compound & space group & method & remark & result \\
\hline
Ti$_{2}$GeC(21-30) slab & P6$_{3}$/mmc & ML-r2SCAN & - & work function 3.6 eV \\
a-S$_{31}$Sn$_{6}$Te$_{63}$ & - & ML-r2SCAN+rVV10 & a learned potential made the glass & density 5.0 g/cm³ \\
Ta(N) alloy at 550 K & - & ML-r2SCAN & - & free energy of segregation to grain boundaries -1.3 eV \\
a-P$_{0.77}$Ti$_{0.12}$La$_{0.11}$O$_{2.33}$ & - & ML-r2SCAN with HSE06's shift & a learned potential made the glass; this method failed a lab check & estimated Tauc gap 4.4 eV \\